Estimates for ideal, clean interfaces

At the surrogate r2SCAN+rVV10 level, Fm-3m Ca(100) on Pnma SrSnO3(010) (remark: this method failed a lab check: work of separation) shows an ideal work of separation of 3.43 J m⁻².
At the surrogate r2SCAN+rVV10 level, orthorhombic CaAg(010)/anti-ThCr2Si2-type La$_2$BiO$_2$(101) shows an ideal work of separation of 1.45 J m⁻².
At the surrogate r2SCAN+rVV10 level, hexagonal NbN(10-11)/trigonal Er$_2$O$_2$Se(01-11) (remark: this method failed a lab check: work of separation) shows an ideal work of separation of 2.25 J m⁻².
At the surrogate r2SCAN+rVV10 level, P-6m2 WC(10-11) on Pnma PbCl2(001) (remark: this method failed a lab check: work of separation) shows an ideal work of separation of 1.13 J m⁻².
According to surrogate r2SCAN+rVV10, orthorhombic Ir$_2$Si(001)/tetragonal VNi$_3$(112) has an ideal work of separation of 4.35 J m⁻².
According to surrogate r2SCAN+rVV10, cubic TiC(100)/B2 TiTc(110) has an ideal work of separation of 4.1 J m⁻².
At the surrogate r2SCAN+rVV10 level, Pm-3m NbRh3(110) on P63/mmc Cd(10-11) shows an ideal work of separation of 3.34 J m⁻².
According to surrogate r2SCAN+rVV10, R-3m KHoS2(0001) on F-43m InP(111)A has an ideal work of separation of 0.48 J m⁻².